Estimated by a model fitted to DFT

{"compound": "cubic Pd₁₃Te₃ (100)/cubic PbTiO₃ (100) junction", "method": "ML-predicted r²SCAN+rVV10", "remark": "this method failed a lab check: work of separation", "work of separation [J/m2]": 1.27}
{"compound": "trigonal Sc₂C (0001)/D88 Ti₅Si₃ (101̄1) junction", "method": "ML-predicted r²SCAN+rVV10", "work of separation [J/m2]": 2.58}
{"compound": "Os(0001) on B-ended MoB2(0001) (rhombohedral MoB2 structure)", "method": "ML-predicted r²SCAN+rVV10", "remark": "this method has passed no lab check, and failed one on pairs that react", "work of separation [J/m2]": 4.18}
{"compound": "α-W (100)/tetragonal TiAl₃ (001) junction", "method": "ML-predicted r²SCAN+rVV10", "work of separation [J/m2]": 4.86}
{"compound": "1T-PdTe₂ (0001)/face-centered cubic Ag (110) junction", "method": "ML-predicted r²SCAN+rVV10", "work of separation [J/m2]": 1.36}
{"compound": "Pnma Ir3Si4(100) on I4/mmm La2O2Te(101)", "method": "ML-predicted r²SCAN+rVV10", "remark": "this method failed a lab check: work of separation", "work of separation [J/m2]": 1.03}
{"compound": "trigonal La₂O₃ (011̄1)/trigonal SnSe₂ (0001) junction", "method": "ML-predicted r²SCAN+rVV10", "work of separation [J/m2]": 0.47}
{"compound": "tetragonal Ta₃B₂ (100)/tetragonal Ba₂ZnN₂ (101) junction", "method": "ML-predicted r²SCAN+rVV10", "remark": "this method failed a lab check: work of separation", "work of separation [J/m2]": 1.68}
{"compound": "NiSi (111)–Nb (110) interface", "method": "ML-predicted r²SCAN+rVV10", "remark": "this method has passed no lab check, and failed one on pairs that react", "work of separation [J/m2]": 4.21}
{"compound": "cubic FeCo (110)/trigonal BeF₂ (101̄0) junction", "method": "ML-predicted r²SCAN+rVV10", "remark": "this method failed a lab check: work of separation", "work of separation [J/m2]": 0.69}
{"compound": "cubic Mo₃Si (100)/cubic BAs (100) junction", "method": "ML-predicted r²SCAN+rVV10", "remark": "this method failed a lab check: work of separation", "work of separation [J/m2]": 3.23}
{"compound": "cubic ScB₁₂ (110)/rutile IrO₂ (100) junction", "method": "ML-predicted r²SCAN+rVV10", "work of separation [J/m2]": 4.32}
{"compound": "cubic KCl (110)/tetragonal Th₂N₂Te (103) junction", "method": "ML-predicted r²SCAN+rVV10", "work of separation [J/m2]": 0.42}
{"compound": "cubic HfRu (111)/rhombohedral ZnTiO₃ (0001) junction", "method": "ML-predicted r²SCAN+rVV10", "remark": "this method failed a lab check: work of separation", "work of separation [J/m2]": 2.6}
{"compound": "hexagonal TaS₂ (0001)/cubic Rb₂O (100) junction", "method": "ML-predicted r²SCAN+rVV10", "remark": "this method failed a lab check: work of separation", "work of separation [J/m2]": 0.71}
{"compound": "P6/mmm SrPd5(10-10) on P63/mmc Ru(0001)", "method": "ML-predicted r²SCAN+rVV10", "work of separation [J/m2]": 3.66}
{"compound": "tetragonal AlInP₂ (112) [zincblende (110)]/cubic Tl₂PtCl₆ (110) junction", "method": "ML-predicted r²SCAN+rVV10", "work of separation [J/m2]": 0.43}
{"compound": "cubic LiZn (111)/WC-type ZrTe (112̄0) junction", "method": "ML-predicted r²SCAN+rVV10", "work of separation [J/m2]": 1.2}
{"compound": "chalcopyrite AgAlTe₂ (110)/tetragonal Cu₂HgSiTe₄ (110) junction", "method": "ML-predicted r²SCAN+rVV10", "work of separation [J/m2]": 0.67}
{"compound": "Pnma Ir2Si(001) on Fm-3m KF(100)", "method": "ML-predicted r²SCAN+rVV10", "remark": "this method failed a lab check: work of separation", "work of separation [J/m2]": 0.44}
{"compound": "CsCl-type YbPd (111)/orthorhombic RbO (001) junction", "method": "ML-predicted r²SCAN+rVV10", "remark": "this method failed a lab check: work of separation", "work of separation [J/m2]": 0.4}
{"compound": "hexagonal Pd₂Si (101̄0)/rhombohedral NaLuS₂ (0001) junction", "method": "ML-predicted r²SCAN+rVV10", "remark": "this method failed a lab check: work of separation", "work of separation [J/m2]": 0.61}
{"compound": "BiOCl (001)–CuZn (110) interface", "method": "ML-predicted r²SCAN+rVV10", "remark": "this method failed a lab check: a work of adhesion's change between two substrates", "work of separation [J/m2]": 0.3}
{"compound": "CoSi₂ (110)–RuAl (110) interface", "method": "ML-predicted r²SCAN+rVV10", "remark": "this method has passed no lab check, and failed one on pairs that react", "work of separation [J/m2]": 4.24}